Output of a DFT surrogate for known or invented materials:

With ML-r2SCAN+U, we obtain for Ni2Zn6Sr3BaF24 (No. 9) a magnetization of 0.078 T.